Values estimated by a neural network for known or invented materials (not first-principles results):

compound & space group & functional & Drude plasma frequency [eV] \\
\hline
InZnLa$_{2}$ & Pmm2, no. 25 & ML-r2SCAN & 2.86 \\